Approximate values from a learned model

Compound & Symmetry & Case & Theory & Remark & Result \\
\hline
V-doped Co at 500 K & - & - & ML-r2SCAN & - & free energy of segregation to grain boundaries -0.19 eV \\
La8RuTa7O31N & P1 & - & ML-r2SCAN & - & bulk modulus 144 GPa \\
bismuth tantalum sulfide (BiTaS4) & #60 & - & ML-r2SCAN & - & electronic permittivity by r2SCAN 10.8 \\
KBaSb & F-43m & (110) surface, from the bulk band edges & ML-HSE06 & - & ionization energy 3.47 eV \\
Ba3Si16SnTe9S27 & Cm & - & ML-HSE06 & - & predicted band gap 2.42 eV \\
intermetallic RhAuZn2 & #152 & - & ML-r2SCAN & - & plasma frequency 4.17 eV \\
bismuth magnesium selenide (Bi2MgSe4) & #166 & Bi-site Sn, in the growth environment that most promotes this defect & ML-r2SCAN+rVV10 with HSE06 band edges & further charges may be stable & formation energy with Fermi level in mid gap 0.20 eV \\
cubic perovskite RbMnCl3 & - & - & ML-r2SCAN+U+rVV10 & - & predicted band gap 4.69 eV \\